According to ML-r2SCAN+rVV10, a two-layer NbGeTe slab (remark: this method failed a lab check) has an interfacial work of separation of 0.41 J/m².
According to ML-r2SCAN+rVV10, a two-layer TiTeSe4 slab (remark: this method failed a lab check) has an interfacial work of separation of 0.29 J/m².
According to ML-r2SCAN+rVV10, a two-layer FeOI slab (remark: this method failed a lab check) has an interfacial work of separation of 0.26 J/m².
According to ML-r2SCAN+rVV10, bilayer GaBiTe3 (remark: this method failed a lab check) has an interfacial work of separation of 0.27 J/m².
At the ML-r2SCAN+rVV10 level, a two-layer TcCl2 slab (remark: this method failed a lab check) shows an interfacial work of separation of 0.23 J/m².
According to ML-r2SCAN+rVV10, a two-layer PtS slab (remark: this method failed a lab check) has an interfacial work of separation of 0.54 J/m².
At the ML-r2SCAN+rVV10 level, a two-layer V2Te3 slab (remark: this method failed a lab check) shows an interfacial work of separation of 0.34 J/m².
At the ML-r2SCAN+rVV10 level, a two-layer NbNi2Te3 slab (remark: this method failed a lab check) shows an interfacial work of separation of 0.36 J/m².
According to ML-r2SCAN+rVV10, a two-layer NbNi2Te2 slab (remark: this method failed a lab check) has an interfacial work of separation of 0.38 J/m².
According to ML-r2SCAN+rVV10, a two-layer ScCuP2Se6 slab (remark: this method failed a lab check) has an interfacial work of separation of 0.26 J/m².
At the ML-r2SCAN+rVV10 level, bilayer Sr3Cu2O4Cl2 (remark: this method failed a lab check) shows an interfacial work of separation of 0.34 J/m².
According to ML-r2SCAN+rVV10, a two-layer CdPb2O2I2 slab (remark: this method failed a lab check) has an interfacial work of separation of 0.26 J/m².